Estimated by a model fitted to DFT

* silver tetrafluoroaurate (100) grown on Ba₂ZnO₃(001): ML-estimated r2SCAN+rVV10 work of separation 1 J/m²
* PdCu₃(111) grown on titanium trialuminide (001): ML-estimated r2SCAN+rVV10 work of separation 3.7 J/m²
* Fm-3m La(110) on I-4 Ni3P(110): ML-estimated r2SCAN+rVV10 work of separation 2.9 J/m²
* LuPd(100) grown on terbium nitride (100): ML-estimated r2SCAN+rVV10 (remark: this method failed a lab check: work of separation) work of separation 2.7 J/m²
* gallium(001) grown on germanium(100): ML-estimated r2SCAN+rVV10 (remark: this method failed a lab check: work of separation) work of separation 1.3 J/m²
* indium(110) grown on gadolinium titanate (100): ML-estimated r2SCAN+rVV10 (remark: this method failed a lab check: work of separation) work of separation 0.7 J/m²
* BaAgP(101̄0) grown on magnesium metavanadate (001): ML-estimated r2SCAN+rVV10 work of separation 0.8 J/m²
* gallium phosphide (110) grown on gadolinium oxide (110): ML-estimated r2SCAN+rVV10 work of separation 1.3 J/m²
* triiron aluminide (110) grown on Pd₃Sn(100): ML-estimated r2SCAN+rVV10 work of separation 4 J/m²
* indium(110) grown on diyttrium carbide (101̄4): ML-estimated r2SCAN+rVV10 work of separation 1.8 J/m²
* P4/mmm TiAlN2(001) [rock salt (100)] on P63/mmc Nb2GaC(10-10): ML-estimated r2SCAN+rVV10 work of separation 1.9 J/m²
* calcium(001) on top of zinc oxide (101̄0): ML-estimated r2SCAN+rVV10 (remark: this method failed a lab check: a work of adhesion's change between two substrates) work of separation 1.9 J/m²
* HoHg(100) grown on Cu₃Sn(100): ML-estimated r2SCAN+rVV10 work of separation 2.6 J/m²
* sodium(110) grown on LaPd₃(110): ML-estimated r2SCAN+rVV10 work of separation 1.7 J/m²
* platinum(100) grown on barium chloride (001): ML-estimated r2SCAN+rVV10 (remark: this method failed a lab check: work of separation) work of separation 0.8 J/m²
* tantalum disilicide (101̄1) grown on FeNi(001): ML-estimated r2SCAN+rVV10 work of separation 4.3 J/m²
* AlB2-type yttrium disilicide (112̄0) grown on Hf₅Ge₃(0001): ML-estimated r2SCAN+rVV10 work of separation 2.9 J/m²
* zirconium digermanide (010) grown on PrPt₂(100): ML-estimated r2SCAN+rVV10 work of separation 3.4 J/m²
* magnesium aluminate (111) grown on bismuth tantalate (010): ML-estimated r2SCAN+rVV10 work of separation 2.5 J/m²
* titanium disilicide (111) [Fddd] grown on Sm₂O₂Se(011̄1): ML-estimated r2SCAN+rVV10 (remark: this method failed a lab check: work of separation) work of separation 1 J/m²
* Sr₃SnO(100) grown on BiGaO₃(100): ML-estimated r2SCAN+rVV10 (remark: this method failed a lab check: work of separation) work of separation 2.1 J/m²
* PtAl(111) grown on boron arsenide (111)B: ML-estimated r2SCAN+rVV10 (remark: this method failed a lab check: work of separation) work of separation 2.9 J/m²
* I-42d CuInS2(110) on R3c BiFeO3(11-20): ML-estimated r2SCAN+rVV10 work of separation 1.3 J/m²
* iron carbide (010) grown on LaZn(110): ML-estimated r2SCAN+rVV10 work of separation 2.6 J/m²
* yttrium antimonide (100) grown on titanium aluminide (110): ML-estimated r2SCAN+rVV10 work of separation 1.6 J/m²
* praseodymium scandate (100) grown on boron arsenide (110): ML-estimated r2SCAN+rVV10 work of separation 1.7 J/m²
* InGaAs₂(001) [zincblende (100)] grown on zinc chromite (100): ML-estimated r2SCAN+rVV10 work of separation 1.6 J/m²
* PdHg(110) grown on samarium oxysulfide (0001): ML-estimated r2SCAN+rVV10 (remark: this method failed a lab check: work of separation) work of separation 0.7 J/m²
* Pnma Cr3C2(101) on P63/mmc Ti(10-10): ML-estimated r2SCAN+rVV10 work of separation 5.7 J/m²
* platinum(111) grown on manganese(II) fluoride (110): ML-estimated r2SCAN+rVV10 (remark: this method failed a lab check: work of separation) work of separation 0.7 J/m²
* platinum(111) grown on ruthenium monosilicide (110): ML-estimated r2SCAN+rVV10 (remark: this method failed a lab check: work of separation) work of separation 4.1 J/m²
* Cu₃Sn(100) grown on CoGa(110): ML-estimated r2SCAN+rVV10 work of separation 2.7 J/m²